Estimates, from a fitted model

# ML-estimated bandgap [eV]; ML-estimated low-frequency dielectric constant; ML-estimated formation enthalpy per atom [eV/atom]; ML-estimated average volume per atom [Å³]
CuVK2Te4, 0.86 10.6 -0.65 32.6
Rb1.95K0.05TaAgS4, 2.81 7.0 -1.14 29.7
KGaS2, 3.65 8.5 -1.26 24.9
Al0.24Ga0.76N, 3.91 9.5 -0.96 11.22
Au0.2Cu0.8P2 (P21/c), 1.24 14.5 -0.18 16.81
Pb0.95Cd0.05S, 0.57 210 -0.51 26.1
Ba3Ge0.75Si0.25O, 0.53 31.4 -1.47 31.0
Al0.65In0.35N, 3.44 10.2 -1.06 11.96
BaMnGe2O6, 3.19 10.0 -2.31 14.18
LiY0.52Lu0.48F4, 10.91 7.0 -4.05 11.80
Cs2HfS3, 2.82 11.1 -1.74 33.1
Cu1.33Ag0.67ZnSnSe4, 0.99 12.1 -0.46 23.9
LiGa0.38In0.62Te2, 1.78 9.5 -0.70 30.8
WSe1.92S0.08, 1.62 12.5 -0.64 20.2
CsPb0.18Sn0.82I3 (Pnma), 1.27 27.2 -1.03 45.6
RbZn2GaO3F2, 4.97 8.1 -2.29 14.72